* Nb₀.₃₁Ge₀.₄₂Sb₀.₂₂Se₀.₀₅ glass: ML-r2SCAN with HSE06's shift (remark: a learned potential made the glass; this method failed a lab check) estimated optical gap E_opt from Tauc extrapolation 1.56 eV
* amorphous Ti58Hf21Nb21 oxide: ML-r2SCAN with HSE06's shift (remark: a learned potential made the glass; this method failed a lab check) estimated optical gap E_opt from Tauc extrapolation 4.11 eV
* MgZrOxNy glass (Mg:Zr = 51:49, O:N = 82:18): ML-r2SCAN with HSE06's shift (remark: a learned potential made the glass; this method failed a lab check) estimated optical gap E_opt from Tauc extrapolation 3.92 eV
* amorphous In30Se70: ML-r2SCAN with HSE06's shift (remark: a learned potential made the glass; this method failed a lab check) estimated optical gap E_opt from Tauc extrapolation 1.33 eV
* Ge₀.₄₁Te₀.₃₁S₀.₂₈ glass: ML-r2SCAN with HSE06's shift (remark: a learned potential made the glass; this method failed a lab check) estimated optical gap E_opt from Tauc extrapolation 0.69 eV
* Ge₀.₂As₀.₃₃Sb₀.₂₄Te₀.₂₃ glass: ML-r2SCAN with HSE06's shift (remark: a learned potential made the glass; this method failed a lab check) estimated optical gap E_opt from Tauc extrapolation 0.40 eV
* Sr₀.₆₃Ca₀.₃₁P₀.₀₆O₁.₀₉ glass: ML-r2SCAN with HSE06's shift (remark: a learned potential made the glass; this method failed a lab check) estimated optical gap E_opt from Tauc extrapolation 3.90 eV
* melt-quenched amorphous CaO-SiO2-B2O3 (molar ratio 58.9:30:11.1): ML-r2SCAN with HSE06's shift (remark: a learned potential made the glass; this method failed a lab check) estimated optical gap E_opt from Tauc extrapolation 6.17 eV
* amorphous Al39Sc32Hf19Zr10 oxide: ML-r2SCAN with HSE06's shift (remark: a learned potential made the glass; this method failed a lab check) estimated optical gap E_opt from Tauc extrapolation 5.55 eV
* Al₀.₈₈Ge₀.₁₂O₁.₅₆ glass: ML-r2SCAN with HSE06's shift (remark: a learned potential made the glass; this method failed a lab check) estimated optical gap E_opt from Tauc extrapolation 4.96 eV
* amorphous Hf88Ge12 oxide: ML-r2SCAN with HSE06's shift (remark: a learned potential made the glass; this method failed a lab check) estimated optical gap E_opt from Tauc extrapolation 5.36 eV
* amorphous La52Si48 oxide: ML-r2SCAN with HSE06's shift (remark: a learned potential made the glass; this method failed a lab check) estimated optical gap E_opt from Tauc extrapolation 6.19 eV